| compound | space group | system | functional | remark | result |
|---|---|---|---|---|---|
| AgGaSeS | No. 24 | - | ML-r²SCAN | - | optical permittivity ε_opt 6.94 |
| As2S2Po | No. 43 | - | ML-HSE06 | - | estimated band gap 1.32 eV |
| ZnGeN2 | I-42d | (101) surface, from the bulk band edges | ML-r²SCAN | - | ionization potential 6.20 eV |
| Ti2AlC(0001) contact to potassium sulfide (111) | - | - | ML-r²SCAN+rVV10 with HSE06 band edges | this method failed a lab check | Schottky barrier Φ_n 0.41 eV |
| strontium oxide (001)–potassium(110) interface | - | - | ML-r²SCAN+rVV10 with HSE06 band edges | - | Schottky barrier Φ_n 1.51 eV |
| Au3Pt/hafnium oxide interface, with 2 O/nm² at the interface | - | - | ML-r²SCAN | a learned potential made the glass; this method failed a lab check | effective work function 5.80 eV |
| amorphous Co56Ta44 oxide | - | - | ML-r²SCAN+rVV10 | a learned potential made the glass | material density 6.93 g cm⁻³ |
| Bi4Sb2O11 | No. 2 | Sn incorporated on the Bi sublattice, defect formation energy minimized over growth conditions | ML-r²SCAN with HSE06 band edges | further charges may be stable | E_form (E_F at midgap) 1.51 eV |